Rough figures, taken from calculations and perturbed at random

approximate hybrid DFT (HSE06) run on zinc blende SiC, V(Si)-P(Si) (remark: P_Si–v_Si(+1) can rearrange into a lower defect; P_Si–v_Si can rearrange into a lower defect) finished: (+1/0) donor level above the valence band = 0.9 eV
approximate hybrid DFT (HSE06) run on GaN, P(N)-Be(Ga) (remark: Be_Ga–P_N can rearrange into a lower defect) finished: (+1/0) donor level above the valence band = 0.68 eV
approximate hybrid DFT (HSE06) run on anatase TiO2 (I41/amd), F on O's site next to N on O's site (remark: F_O–N_O(+6) has rearranged away from the named sites; F_O–N_O(+6) may not be converged) finished: (+6/0) transition level above the valence band = 2.32 eV
approximate hybrid DFT (HSE06) run on wurtzite AlN (P63mc), Ca on Al's site next to Ca on Al's site finished: (0/-1) acceptor level above the valence band = 0.71 eV
approximate hybrid DFT (HSE06) run on GaP, H(i)-Si(Ga) finished: (+2/0) transition level above the valence band = 0.63 eV
approximate hybrid DFT (HSE06) run on h-BN (P63/mmc), V(N)-C(N) (remark: C_N–v_N(0) has rearranged away from the named sites; C_N–v_N(-1) has rearranged away from the named sites) finished: (0/-1) acceptor level above the valence band = 4.85 eV
approximate hybrid DFT (HSE06) run on monoclinic HfO2 (P21/c), Sn on Hf's site finished: (+1/0) donor level above the valence band = 0.22 eV
approximate hybrid DFT (HSE06) run on 2H-MoS2 (P63/mmc), Nb(Mo)-Cl(S) finished: (0/-1) acceptor level above the valence band = 0.88 eV